At the ML-r2SCAN and r2SCAN+rVV10 level, tricalcium diantimonide (Ca3Sb2) (space group No. 164) shows a reflectance below the gap of 0.218. According to ML-DFT-HSE06, ScPtV (space group No. 216) has a reflectance below the gap of 0.397. According to ML-DFT-HSE06, SrGa4Sb2O12 (space group Cm) has a reflectance below the gap of 0.088. According to ML-DFT-HSE06, GdHf7HO15 (space group No. 1) has a reflectance below the gap of 0.118. According to ML-DFT-HSE06, AsGaI4 (space group I-4) has a reflectance below the gap of 0.155. At the ML-DFT-HSE06 level, MgRhTeO6 (space group P42nm) shows a reflectance below the gap of 0.162. At the ML-DFT-HSE06 level, PrGdSeO2 (space group C2/c) shows a reflectance below the gap of 0.151. According to ML-DFT-HSE06, lanthanum tungsten nitride (LaWN3) (space group No. 11) has a reflectance below the gap of 0.193.